Estimated by a model fitted to DFT

cubic Sc$_{3}$InN (110)/tetragonal HfO$_{2}$ (100) interface by estimated r²SCAN+rVV10 (remark: this method failed a lab check: work of separation) -> separation work 2.14 J/m2
Fm-3m Co(100) on I4/mmm Ba2ZrO4(001) by estimated r²SCAN+rVV10 (remark: this method failed a lab check: work of separation) -> separation work 0.74 J/m2
tetragonal TaAs (001)/cubic PbTe (100) interface by estimated r²SCAN+rVV10 (remark: this method failed a lab check: work of separation) -> separation work 1.64 J/m2
orthorhombic Bi$_{2}$O$_{2}$S (110)/tetragonal K$_{2}$MgH$_{4}$ (001) interface by estimated r²SCAN+rVV10 -> separation work 0.46 J/m2
monoclinic Ni$_{3}$Sn$_{4}$ (100)/rhombohedral NaTmS$_{2}$ (10$\bar{1}$4) interface by estimated r²SCAN+rVV10 (remark: this method failed a lab check: work of separation) -> separation work 1.36 J/m2
P63/mmc Ti3Al(0001) on Cmcm BaPdS2(110) by estimated r²SCAN+rVV10 (remark: this method failed a lab check: work of separation) -> separation work 2.14 J/m2
cubic TbAs (100)/cubic ThGe (100) interface by estimated r²SCAN+rVV10 -> separation work 1.76 J/m2
cubic ScN (100)/monoclinic La$_{2}$SiO$_{5}$ (010) interface by estimated r²SCAN+rVV10 -> separation work 0.87 J/m2